formula; symmetry; functional; bulk modulus B_0 [GPa]
C15H16N2OS; P21, No. 4; ML-r2SCAN+rVV10; 11.7